Surrogate-model predictions for real and hypothetical materials

At the ML-r2SCAN+U+rVV10 level, a (321)-oriented NaBa₄Sb₃O₁₂ surface (Im3̄m, no. 229) (from the bulk band edges) shows an ionization potential of 5.02 eV.

At the ML-DFT (r2SCAN) level, LiPd₂Ge (Fm3̄m, no. 225) shows a plasma frequency of 7.28 eV.

According to an ML model of a learned potential, amorphous Si21Ge12Sb21Te28As18 has a density of 4.95 g/cm³.

According to ML-r2SCAN with hybrid band edges, the a-Er₀.₅Mg₀.₅O₀.₉₁N₀.₂₃/InGaP₂ interface (remark: a learned potential made the glass; this method failed a lab check; 4f levels left out) has an electron barrier of 1.26 eV.

According to ML-DFT (r2SCAN), an isolated Ru solute atom in Sn (I4₁/amd, no. 141) has a heat of solution from its element of 0.96 eV.

At the ML-DFT (r2SCAN) level, Sc₄CuAuC₂ (P6̄m2, no. 187) shows a formation energy of -0.54 eV/atom.

At the ML-hybrid DFT (HSE06) level, FeMoS₄Br (P4/nmm, no. 129) shows a predicted band gap of 0.95 eV.

According to ML-DFT (r2SCAN), a-Ti₀.₇₁Si₀.₂₉O₁.₃₈₁N₀.₄₁₃ (remark: a learned potential made the glass) has a predicted gap with tail states of 2.08 eV.